{"formula": "Fm-3m YH2(111)/I-4 ZnAl2Se4(001) junction", "xc": "ML-r2SCAN+rVV10", "remark": "this method failed a lab check", "work of separation [J/m²]": 1.14}
{"formula": "Fm-3m Au(111)/P6_3/mmc Lu(10-10) junction", "xc": "ML-r2SCAN+rVV10", "remark": "this method failed a lab check", "work of separation [J/m²]": 3.93}
{"formula": "P-6m2 TaN(11-20)/Pm-3m RuAl(100) junction, fit 3", "xc": "ML-r2SCAN+rVV10", "remark": "this method failed a lab check", "work of separation [J/m²]": 5.78}
{"formula": "R-3 CaMgC2O6(10-14)/P4_2/nmc ZrO2(101) junction", "xc": "ML-r2SCAN+rVV10", "remark": "this method failed a lab check", "work of separation [J/m²]": 1.09}
{"formula": "P4_2/mnm MoO2(100)/P2_1/m Bi2In4S9(101) junction", "xc": "ML-r2SCAN+rVV10", "remark": "this method failed a lab check", "work of separation [J/m²]": 0.34}
{"formula": "C2/m CuAl(001)/P6_3/m Sr3GaN3(0001) junction", "xc": "ML-r2SCAN+rVV10", "remark": "this method failed a lab check", "work of separation [J/m²]": 1.94}
{"formula": "R3c BiAlO3(11-20) on F-43m YNiBi(110)", "xc": "ML-r2SCAN+rVV10", "remark": "this method failed a lab check", "work of separation [J/m²]": 2.09}
{"formula": "P-4m2 InGaAs2(001) [zincblende (100)]/Ia-3 Y2O3(110) junction", "xc": "ML-r2SCAN+rVV10", "remark": "this method failed a lab check", "work of separation [J/m²]": 1.07}
{"formula": "Fm-3m Au(100)/P-4m2 ZnCdS2(100) [zincblende (110)] junction", "xc": "ML-r2SCAN+rVV10", "remark": "this method failed a lab check", "work of separation [J/m²]": 0.98}
{"formula": "I41/amd Sn(100) on Fm-3m RbI(100), fit 3", "xc": "ML-r2SCAN+rVV10", "remark": "this method failed a lab check", "work of separation [J/m²]": 0.26}
{"formula": "C2/m CoGe(100) on I-42d AgAlS2(110)", "xc": "ML-r2SCAN+rVV10", "remark": "this method failed a lab check", "work of separation [J/m²]": 1.37}
{"formula": "Fm-3m Ir2P(100) on P63/mmc Re(10-10)", "xc": "ML-r2SCAN+rVV10", "remark": "this method failed a lab check", "work of separation [J/m²]": 6.21}